Estimated by a model fitted to DFT

Q: What does ML-r2SCAN+rVV10 give for bcc Cr(110) on a monoclinic BaBiO₃(111) substrate (remark: this method failed a lab check: work of separation)?
A: The work of interfacial separation is 3.76 J m⁻².

Task: estimate the ML-r2SCAN+rVV10 result for Ag(111) bonded to Mo₂N(100) (remark: this method has passed no lab check, and failed one on pairs that react).
Answer: work of separation (WoS) 2.25 J m⁻²

Task: estimate the ML-r2SCAN+rVV10 result for Pm-3m SrHg(100) on C2/m Zn2V2O7(021) (remark: this method failed a lab check: work of separation).
Answer: work of interfacial separation 2.29 J m⁻²

Q: What does ML-r2SCAN+rVV10 give for tetragonal CoSn₂(100) on a cubic TiIr₃(111) substrate?
A: The work of interfacial separation is 2.72 J m⁻².

Task: estimate the ML-r2SCAN+rVV10 result for hexagonal ZrB₂(112̄0) on a hexagonal Mg₃BN₃(101̄0) substrate (remark: this method failed a lab check: work of separation).
Answer: work of interfacial separation 2.47 J m⁻²

Task: estimate the ML-r2SCAN+rVV10 result for orthorhombic Gd₃NbO₇(100) on a monoclinic HfSe₃(101̄) substrate.
Answer: work of interfacial separation 0.9 J m⁻²

Task: estimate the ML-r2SCAN+rVV10 result for Pm-3m MgAg(100) on Immm RbO(011) (remark: this method failed a lab check: work of separation).
Answer: work of interfacial separation 0.41 J m⁻²

Q: What does ML-r2SCAN+rVV10 give for P-3m1 ZrTe2(0001) on P63/mmc PtSb(10-11)?
A: The work of interfacial separation is 0.9 J m⁻².